Estimates, from a fitted model

For each compound: ML-estimated microhardness [GPa]; ML-estimated Young modulus [GPa]; ML-estimated highest phonon frequency [cm⁻¹]; ML-estimated linear thermal expansion coefficient [ppm/K]
Rh$_2$B$_3$, 14.6 290 733 7.7
B4.2Co0.08Fe0.92, 17.3 390 955 8.4
Re$_{0.36}$Mo$_{0.64}$, 6.9 330 239 6.7
BaHoAgSe3, 1.80 67 180 14.5
SrCr$_3$Co$_3$Ni$_3$, 5.2 140 311 13.0
LaTe4Sb12, 1.18 57 160 14.8
K5Al3F14, 1.24 45 651 26.7
As$_{0.2}$V$_{0.8}$, 8.1 230 347 9.1
Cd0.89Os0.08Ir0.0279Ga0.0021As2, 3.15 66 273 9.0
NiSiN$_{1.92}$Br$_{0.08}$Lu$_{0.02}$O$_{0.03}$, 16.7 240 1012 6.4
Ti$_{0.4}$Zr$_{0.6}$B$_2$, 23.2 539 831 6.3
In$_{0.51}$Sb$_{0.12}$PtSn$_{0.34}$Bi$_{0.035}$, 5.3 110 196 11.8
Y$_2$SeO$_2$, 6.0 160 443 10.1
Ca$_{0.931}$Mg$_{1.6488}$Cd$_{0.4122}$Al$_{0.008}$, 2.37 51 269 21.0
Zn$_{0.024}$Cr$_{0.2}$Fe$_{0.376}$Ni$_{0.4}$, 1.81 190 295 13.4
PrCr6, 6.9 150 328 10.7
YbP$_3$ (Im-3), 6.2 100 434 10.4
SrPrGd3Ag4Se9, 1.76 64 202 13.5
YAg3, 1.91 74 155 17.6
Nb$_5$SiB$_2$, 19.2 370 592 7.5
Rb$_2$Si(AsS$_3$)$_2$, 0.77 23 537 29.5
HgPt$_{1.9}$Pd$_{0.1}$Se$_3$, 1.77 64 227 9.4
Ir$_{0.1}$Rh$_{0.9}$P$_3$, 12.9 250 507 5.8
Au$_3$Ir$_2$, 2.03 180 178 9.4